Rough figures, taken from calculations and perturbed at random

With approximate HSE06, we obtain for substitutional Cl on the C site as a nearest neighbour of a single C vacancy in 4H-SiC (remark: Cl_C–v_C(+5) may not be converged; Cl_C–v_C(+4) may not be converged) a transition level above valence band (+5/+4) of -0.36 eV.
With approximate r2SCAN, we obtain for Ga(i) [+1] in WS2 (bulk 2H) (remark: r2SCAN's barrier changed by -0.15 eV from the smaller supercell to the larger, so it may not be converged in the cell's size) a rate-limiting migration barrier (within the (0 0 1) plane) of 1.75 eV.